* tetragonal Pb2ZrTiO6 (110) [perovskite (100)]/orthorhombic Sr2PdO3 (001) stack: ML-r2SCAN+rVV10 with HSE06 band edges VBO (Pb2ZrTiO6 − Sr2PdO3) -0.3 eV
* SiO2 (100) [P41212]/tetragonal Ba2HfS4 (001) stack, lattice match 2: ML-r2SCAN+rVV10 with HSE06 band edges VBO (SiO2 − Ba2HfS4) -2.2 eV
* cubic Y3Al5O12 (110)/tetragonal AlGaAs2 (112) [zincblende (110)] stack: ML-r2SCAN+rVV10 with HSE06 band edges VBO (Y3Al5O12 − AlGaAs2) -3.5 eV
* orthorhombic CsS (011)/cubic AlAs (110) stack: ML-r2SCAN+rVV10 with HSE06 band edges VBO (CsS − AlAs) 0.8 eV
* rhombohedral MgAl2Se4 (0001)/cubic AlAs (110) stack: ML-r2SCAN+rVV10 with HSE06 band edges VBO (MgAl2Se4 − AlAs) 0.3 eV
* cubic YNiBi (110)/rhombohedral TeO3 (01-12) stack: ML-r2SCAN+rVV10 with HSE06 band edges VBO (YNiBi − TeO3) 3.2 eV
* R-3 ZnGeO3(0001) on P21 HfZrO4(102) [ferroelectric hafnia (210)]: ML-r2SCAN+rVV10 with HSE06 band edges VBO (ZnGeO3 − HfZrO4) -0.4 eV
* rhombohedral AlF3 (01-12)/cubic ZnSe (100) stack, lattice match 2: ML-r2SCAN+rVV10 with HSE06 band edges VBO (AlF3 − ZnSe) -6.9 eV